Surrogate-model predictions

{"formula": "LaPd3(111) [Pm-3m] on RbErO2(0001) [R-3m]", "xc": "ML-predicted r2SCAN+rVV10", "remark": "this method failed a lab check: work of separation", "work of separation [J/m²]": 0.44}
{"formula": "Pm-3m ErMg(110) on I4/mcm Fe2B(211)", "xc": "ML-predicted r2SCAN+rVV10", "work of separation [J/m²]": 3.2}
{"formula": "NiSi(001) [Pnma] on PrMg(100) [Pm-3m]", "xc": "ML-predicted r2SCAN+rVV10", "work of separation [J/m²]": 3.02}
{"formula": "WN(10-10) [P-6m2] on LiZnN(110) [F-43m]", "xc": "ML-predicted r2SCAN+rVV10", "remark": "this method failed a lab check: work of separation", "work of separation [J/m²]": 1.48}